Output of a DFT surrogate for real and hypothetical materials.

glassy B–C–N (40 at.% B, 48 at.% C and 12 at.% N, ρ = 2.160 g/cm³)
functional: ML-r2SCAN+rVV10
remark: a learned potential made the glass
E: 230 GPa

antimony (Sb) (R-3m), isolated Co solute atom
functional: ML-r2SCAN+rVV10
solution enthalpy referenced to the pure solute element: 1.6 eV

Dy-Ga-Ti compound DyGaTi2 (Cmcm), (112) surface plane
functional: ML-DFT (r2SCAN)
electron work function: 3.7 eV

Y-Co-Pt-Sn compound YCoPt5Sn (P4/mmm)
functional: ML-DFT (r2SCAN)
free-carrier plasma frequency: 3.3 eV

barium strontium oxide (BaSr2O3) (Immm), N atom occupying an O lattice site (NO)
functional: ML-r2SCAN with HSE06 band edges
remark: further charges may be stable
donor level (0/+) above Ev: 0.9 eV

calcium yttrium protactinium oxide (Ca2YPaO6) (R3), (11-26) surface plane, from the bulk band edges
functional: ML-hybrid DFT (HSE06)
ionization potential (IP): 6.2 eV

Y2GeCO7 (Pmm2)
functional: ML-DFT (r2SCAN)
r2SCAN high-frequency relative permittivity: 3.4

Ta3Mg on amorphous HfO2
functional: ML-DFT (r2SCAN)
remark: a learned potential made the glass
work of adhesion Wad for rigid separation: 2.4 J/m²

Sb2O2Se (R-3m)
functional: ML-QSGW
predicted electronic band gap: 1.6 eV

Al0.375Ga0.625As0.8125Sb0.1875/AlAs on GaP(001)
functional: ML-HSE06 + SOC
remark: this method failed a lab check
conduction band lineup (AlAs measured from Al0.375Ga0.625As0.8125Sb0.1875): -0.3 eV

SrGeO3/BaxCa1−xTiO3 (x = 0.5) interface (substrate: SrTiO3(001))
functional: an ML model of a dielectric-dependent hybrid + SOC
remark: this method failed a lab check
valence band lineup (SrGeO3 measured from Ba0.5Ca0.5TiO3): -0.1 eV

glassy Si-Ta-Y-O-N (cation ratio Si:Ta:Y = 65:26:9, N/(N+O) = 0.18)
functional: ML-hybrid DFT (HSE06)
remark: a learned potential made the glass
predicted band gap including tail states: 3.9 eV